Approximate values: calculated results with some random noise added.

The approximate HSE pairing energy for neutral pair from neutral constituents (> 0 is attractive) for Al on La's site next to interstitial O in hexagonal La2O3 (P-3m1) is 0.0 eV.
The table lists the approximate HSE pairing energy for neutral pair from neutral constituents (> 0 is attractive) for La incorporated on the Hf sublattice paired with W incorporated on the Hf sublattice in monoclinic HfO2 as 3.3 eV.
For the Te vacancy paired with H in an interstitial position in zinc-blende CdTe (F-43m, cubic), the pairing energy for neutral pair from neutral constituents (> 0 is attractive) at the approximate HSE level of theory is 1.74 eV.
The predicted pairing energy for neutral pair from neutral constituents (> 0 is attractive) for Sr incorporated on the Hf sublattice paired with Y incorporated on the Hf sublattice in Hf1 O2 (Pca2_1, orthorhombic), using approximate HSE, is 0.82 eV.
What does approximate HSE give for the pairing energy for neutral pair from neutral constituents (> 0 is attractive) of Al incorporated on the Si sublattice paired with Si on the N site in β-Si3N4 (P6_3/m, hexagonal)? about 3.1 eV.
Method: approximate HSE; property: pairing energy for neutral pair from neutral constituents (> 0 is attractive); structure: Si incorporated on the In sublattice paired with the Ga vacancy in CuAu-I ordered InGaAs2 (P-4m2, tetragonal, ordered alloy) (remark: Si_In–v_Ga(0) may not be converged; Si_In–v_Ga can rearrange into a lower defect; v_Ga can rearrange into a lower defect); value: 0.79 eV.
With exchange and correlation described by approximate HSE, the pairing energy for neutral pair from neutral constituents (> 0 is attractive) for Sb incorporated on the Ge sublattice paired with Si incorporated on the Ge sublattice in rutile GeO2 is about 0.2 eV.
The approximate HSE data give the pairing energy for neutral pair from neutral constituents (> 0 is attractive) for Li incorporated on the Zn sublattice paired with H in an interstitial position in Ga1 In1 O4 Zn1 (P2/m, monoclinic, ordered alloy) as 3.29 eV.
Based on approximate HSE, the pairing energy for neutral pair from neutral constituents (> 0 is attractive) for the O vacancy paired with the O vacancy in beta-Ga2O3 is estimated at 0.0 eV.
With the approximate HSE functional, the pairing energy for neutral pair from neutral constituents (> 0 is attractive) for Y incorporated on the Ca sublattice paired with Y incorporated on the Ca sublattice in cubic CaF2 (remark: the host may rearrange around Y_Ca–Y_Ca(0)) works out to about 0.71 eV.
In this work, the pairing energy for neutral pair from neutral constituents (> 0 is attractive) for Nb incorporated on the Mo sublattice paired with O incorporated on the S sublattice in 2H-MoS2 at the approximate HSE level is 0.88 eV.
[approximate HSE] The pairing energy for neutral pair from neutral constituents (> 0 is attractive) for Ga incorporated on the In sublattice paired with Ge incorporated on the In sublattice in bixbyite In2O3 (Ia-3, cubic) is about -0.24 eV.
For Ge incorporated on the In sublattice paired with N incorporated on the O sublattice in bixbyite In2O3, the approximate HSE pairing energy for neutral pair from neutral constituents (> 0 is attractive) is about 0.62 eV.
At the approximate HSE level, the pairing energy for neutral pair from neutral constituents (> 0 is attractive) for N on O's site next to N on O's site in Si2N2O (Cmc21) is 0.6 eV.
